Surrogate-model predictions

Pb(001)/ZnTiO₃(0001) interface by ML-predicted r2SCAN+rVV10 (remark: this method failed a lab check: a work of adhesion's change between two substrates) → W_sep 0.59 J/m²
rhombohedral CuGaO₂(01-12) on cubic SrS(100) by ML-predicted r2SCAN+rVV10 → W_sep 0.67 J/m²
rhombohedral Ni₃C(01-12) on MAX-phase Ti₂AlN(0001) by ML-predicted r2SCAN+rVV10 → W_sep 5.22 J/m²
monoclinic InTaO₄(110) on tetragonal Zr₃GeO₈(001) by ML-predicted r2SCAN+rVV10 → W_sep 1.39 J/m²